Properties predicted by machine learning for possibly hypothetical materials:

| Crystal | Method | Remark | Work of adhesion (limited to the metal's work of cohesion) [J m-2] |
|---|---|---|---|
| CuZn(110) coating on LaOCl(001) | ML-r2SCAN+rVV10 | this method failed a lab check | 0.312 |
| NiAl(110) coating on Pt2Si(100) | ML-r2SCAN+rVV10 | this method failed a lab check | 3.20 |
| Au(111) on W5Si3(101) (W5Si3 structure) | ML-r2SCAN+rVV10 | this method failed a lab check | 2.45 |
| Ni(001) on Ta-ended Ta2B(001) (CuAl2 structure) | ML-r2SCAN+rVV10 | this method failed a lab check | 5.6 |
| Sr(111) coating on corundum-type Al2O3(11−20) | ML-r2SCAN+rVV10 | this method failed a lab check | 0.86 |
| Zn(0001) coating on C-terminated MoC(0001) | ML-r2SCAN+rVV10 | this method failed a lab check | 1.15 |
| CuZn(110) on RuO2(110) (rutile structure) | ML-r2SCAN+rVV10 | this method failed a lab check | 2.06 |
| Ru(0001) on ZrSi2(001) (C49 structure) | ML-r2SCAN+rVV10 | this method failed a lab check | 4.23 |
| Ag(001) coating on Mo-terminated MoC(0001) | ML-r2SCAN+rVV10 | this method failed a lab check | 2.65 |
| Zr(0001) on TaN(110) (rock salt structure) | ML-r2SCAN+rVV10 | this method failed a lab check | 3.97 |
| Cu(001) on Y2Si2O7(110) (thortveitite structure) | ML-r2SCAN+rVV10 | this method failed a lab check | 0.94 |
| Zn(0001) coating on SnO(001) | ML-r2SCAN+rVV10 | this method failed a lab check | 0.53 |
| Ni(001) coating on B-terminated TiB2(0001) | ML-r2SCAN+rVV10 | this method failed a lab check | 5.7 |
| Re(0001) coating on KMgF3(110) | ML-r2SCAN+rVV10 | this method failed a lab check | 0.63 |
| W(110) coating on RuB2(110) | ML-r2SCAN+rVV10 | this method failed a lab check | 5.1 |
| Pb(001) coating on La2O3(0001) | ML-r2SCAN+rVV10 | this method failed a lab check | 0.424 |